ordered Ga$_{0.5}$Al$_{0.5}$N [#26], $\mathrm{In_{Ga}}$ center, in the growth environment that most promotes this defect
functional: ML-r2SCAN with HSE06 band edges
remark: further charges may be stable
midgap formation energy: 1.1 eV

barium rhodium ruthenium oxide (BaRhRuO$_{6}$) [#147]
functional: ML-PBEsol+U
electronic part of the relative permittivity (ε$_{el}$): 13

Li$_{8}$N$_{2}$Te [#109], $\mathrm{N_{i}}$ center, in the growth environment that most promotes this defect
functional: ML-r2SCAN with HSE06 band edges
remark: further charges may be stable
midgap formation energy: 1.9 eV

Fm-3m LiBr(110) on Pnma CaTiO3(010)
functional: ML-r2SCAN+rVV10 with HSE06 band edges
valence band lineup (LiBr measured from CaTiO$_{3}$): 1.0 eV